Estimates for ideal, clean interfaces

cubic ZrN (100)/cubic ScSe (100) by ML-r²SCAN+rVV10 => work of separation 0.83 J/m²
rhombohedral RbLaO2 (0001)/zircon-type YVO4 (100) by ML-r²SCAN+rVV10 => work of separation 0.53 J/m²
hexagonal YGa2 (11-20)/γ-Sr2GeSe4 (100) by ML-r²SCAN+rVV10 (remark: this method failed a lab check: work of separation) => work of separation 1 J/m²
tetragonal TiAl (101)/palmierite-type Sr3V2O8 (01-12) by ML-r²SCAN+rVV10 (remark: this method failed a lab check: work of separation) => work of separation 1.01 J/m²
hcp Er (0001)/Td-WTe2 (001) by ML-r²SCAN+rVV10 => work of separation 1.87 J/m²
tetragonal Fe2B (101)/cubic MgS (100) by ML-r²SCAN+rVV10 (remark: this method failed a lab check: work of separation) => work of separation 0.8 J/m²
fcc Pd (111)/hexagonal Ni3N (11-21) by ML-r²SCAN+rVV10 => work of separation 3.76 J/m²
bcc Ta (110)/trigonal CaMg2N2 (10-11) by ML-r²SCAN+rVV10 (remark: this method failed a lab check: work of separation) => work of separation 1.53 J/m²
cubic La (111)/tetragonal LaCuOSe (100) by ML-r²SCAN+rVV10 (remark: this method failed a lab check: work of separation) => work of separation 1.85 J/m²
P-6m2 ZrTe(10-10) on P212121 BeO2H2(011) by ML-r²SCAN+rVV10 (remark: this method failed a lab check: work of separation) => work of separation 0.26 J/m²
V (110)/LiCl (110) (rock salt type) stack by ML-r²SCAN+rVV10 (remark: this method failed a lab check: a work of adhesion's change between two substrates) => work of separation 0.79 J/m²
bcc Li (100)/cubic PtAl (111) by ML-r²SCAN+rVV10 => work of separation 2.82 J/m²